Machine-learning estimates, not calculations

* NaTmS$_2$(10$\bar{1}$4)/cubic cadmium sulfide (110) stack: ML-r2SCAN+rVV10 work of separation 0.64 J/m²
* Ti$_5$Si$_4$(001)/Pt$_5$Se$_4$(001) stack: ML-r2SCAN+rVV10 work of separation 2.61 J/m²
* dimolybdenum carbide (010)/CaGeN$_2$(100) stack: ML-r2SCAN+rVV10 (remark: this method failed a lab check: work of separation) work of separation 3.27 J/m²
* nickel subsulfide (10$\bar{1}$1)/AuSn$_4$(010) stack: ML-r2SCAN+rVV10 work of separation 0.9 J/m²
* Ta$_5$B$_6$(010)/zirconium carbide (100) stack: ML-r2SCAN+rVV10 work of separation 3.53 J/m²
* silver subfluoride (01$\bar{1}$1)/hafnium digermanide (021) stack: ML-r2SCAN+rVV10 work of separation 1.43 J/m²
* P6/mmm CoSn(20-21) on P63/mmc Lu(0001): ML-r2SCAN+rVV10 work of separation 3.2 J/m²
* aluminum(100)/trichromium silicide (100) stack: ML-r2SCAN+rVV10 work of separation 3.54 J/m²
* FeNi$_3$(111)/vanadium aluminum carbide (0001) stack: ML-r2SCAN+rVV10 work of separation 5.45 J/m²
* cobalt aluminide (110)/lithium bromide (100) stack: ML-r2SCAN+rVV10 (remark: this method failed a lab check: work of separation) work of separation 0.33 J/m²
* Im-3m V(110) on I-42d SiO2(001): ML-r2SCAN+rVV10 (remark: this method failed a lab check: work of separation) work of separation 3.06 J/m²
* silver(111)/PdCoO$_2$(01$\bar{1}$5) stack: ML-r2SCAN+rVV10 work of separation 2.22 J/m²
* Pt$_3$Si(110)/lanthanum oxysulfide (0001) stack: ML-r2SCAN+rVV10 (remark: this method failed a lab check: work of separation) work of separation 1.35 J/m²
* palladium monosilicide (111)/MgAg(110) stack: ML-r2SCAN+rVV10 work of separation 2.16 J/m²
* P4/mmm MnIr(110) on I-42d CdSnP2(110): ML-r2SCAN+rVV10 (remark: this method failed a lab check: work of separation) work of separation 2.61 J/m²
* tantalum nitride (11$\bar{2}$0) (P$\bar{6}$m2)/silver(100) stack: ML-r2SCAN+rVV10 work of separation 2.47 J/m²
* erbium antimonide (100)/diniobium carbide (201) stack: ML-r2SCAN+rVV10 work of separation 2.37 J/m²
* praseodymium hexaboride (111)/zirconium diselenide (0001) stack: ML-r2SCAN+rVV10 (remark: this method failed a lab check: work of separation) work of separation 0.47 J/m²
* Ag$_2$BaS$_2$(10$\bar{1}$1)/barium zirconate (100) stack: ML-r2SCAN+rVV10 work of separation 1.26 J/m²
* titanium nickel tin (110)/BaMg$_2$Sb$_2$(0001) stack: ML-r2SCAN+rVV10 work of separation 1.56 J/m²
* nickel germanide (011)/calcium selenide (100) stack: ML-r2SCAN+rVV10 (remark: this method failed a lab check: work of separation) work of separation 0.62 J/m²
* hafnium(0001) on a rutile-type germanium dioxide (110) substrate: ML-r2SCAN+rVV10 (remark: this method failed a lab check: a work of adhesion's change between two substrates) work of separation 3.16 J/m²
* P63mc Ru7B3(11-20) on Im-3m Ta(110): ML-r2SCAN+rVV10 work of separation 6.25 J/m²
* iron(110) on a dimolybdenum nitride (100) substrate: ML-r2SCAN+rVV10 (remark: this method has passed no lab check, and failed one on pairs that react) work of separation 4.05 J/m²
* titanium dioxide (100) (P4$_2$/mnm)/manganese(II) fluoride (100) stack: ML-r2SCAN+rVV10 work of separation 0.87 J/m²
* Im-3m Li(111) on I-42d CuAlS2(101): ML-r2SCAN+rVV10 (remark: this method failed a lab check: work of separation) work of separation 1.5 J/m²
* Cmcm SrSn(010) on Pm-3m YbIn(111): ML-r2SCAN+rVV10 work of separation 1.24 J/m²
* Fm-3m LaBi(100) on P63/mmc BaNiO3(11-20): ML-r2SCAN+rVV10 (remark: this method failed a lab check: work of separation) work of separation 1.61 J/m²
* yttrium dihydride (111)/beryllium oxide (11$\bar{2}$0) stack: ML-r2SCAN+rVV10 (remark: this method failed a lab check: work of separation) work of separation 0.9 J/m²
* R-3c Ti2O3(01-12) on P42/mnm Ti2N(110): ML-r2SCAN+rVV10 work of separation 2.82 J/m²
* I4/m Nb5Se4(110) on Pm-3m CsCl(110): ML-r2SCAN+rVV10 (remark: this method failed a lab check: work of separation) work of separation 0.44 J/m²
* ThGe(100)/AuSn(10$\bar{1}$1) stack: ML-r2SCAN+rVV10 work of separation 1.89 J/m²